A fitted model's guesses for known or invented materials (not calculations).

Fm-3m K₂Se (110)/P6₃mc CdSe (10-10) junction by ML-r2SCAN+rVV10 with HSE06 band edges → valence band discontinuity ΔEv (positive if higher in K₂Se) -0.17 eV